Estimated by a model fitted to DFT

trigonal Ta<sub>2</sub>C (10-10) grown on trigonal PtSe<sub>2</sub> (0001) by estimated r2SCAN+rVV10 -> interfacial work of separation 2.78 J m⁻²
rhombohedral Ni<sub>3</sub>S<sub>2</sub> (10-11) grown on tetragonal SrNb<sub>4</sub>O<sub>6</sub> (001) by estimated r2SCAN+rVV10 -> interfacial work of separation 1.69 J m⁻²
Fm-3m LaTe(100) on Pbcn AlTaO4(010) by estimated r2SCAN+rVV10 (remark: this method failed a lab check: work of separation) -> interfacial work of separation 1.42 J m⁻²
orthorhombic Pt<sub>2</sub>Ge<sub>3</sub> (201) grown on hexagonal Be (10-10) by estimated r2SCAN+rVV10 -> interfacial work of separation 2.58 J m⁻²
hexagonal HfB<sub>2</sub> (11-20) grown on tetragonal Ba<sub>2</sub>OTe (001) by estimated r2SCAN+rVV10 (remark: this method failed a lab check: work of separation) -> interfacial work of separation 0.99 J m⁻²
cubic BaNbO<sub>3</sub> (110) grown on tetragonal Ba<sub>2</sub>CaWO<sub>6</sub> (110) by estimated r2SCAN+rVV10 (remark: this method failed a lab check: work of separation) -> interfacial work of separation 1.58 J m⁻²
monoclinic Pd<sub>5</sub>B<sub>2</sub> (100) grown on bcc Nb (110) by estimated r2SCAN+rVV10 -> interfacial work of separation 3.98 J m⁻²
monoclinic Sr<sub>2</sub>Ru<sub>3</sub>O<sub>10</sub> (100) grown on orthorhombic PtF<sub>4</sub> (100) by estimated r2SCAN+rVV10 (remark: this method failed a lab check: work of separation) -> interfacial work of separation 0.95 J m⁻²
P21/m HfSe3(001) on I4mm BaSrTi2O6(110) [perovskite (100)] by estimated r2SCAN+rVV10 -> interfacial work of separation 0.49 J m⁻²
A15 Cr<sub>3</sub>Si (100) grown on rhombohedral NaScO<sub>2</sub> (10-14) by estimated r2SCAN+rVV10 (remark: this method failed a lab check: work of separation) -> interfacial work of separation 1.49 J m⁻²
orthorhombic YSi (111) grown on cubic RbCl (100) by estimated r2SCAN+rVV10 (remark: this method failed a lab check: work of separation) -> interfacial work of separation 0.4 J m⁻²
body-centered tetragonal In (001) grown on tetragonal Zr<sub>5</sub>Te<sub>4</sub> (100) by estimated r2SCAN+rVV10 -> interfacial work of separation 1.1 J m⁻²